1. monoclinic SrP<sub>3</sub> (#12), O substitutional on P, optimal growth conditions for forming the defect: ML-r2SCAN+rVV10 with HSE06 band edges (remark: further charges may be stable) ΔH<sub>f</sub> (E<sub>F</sub> = E<sub>VBM</sub> + E<sub>g</sub>/2) 2.3 eV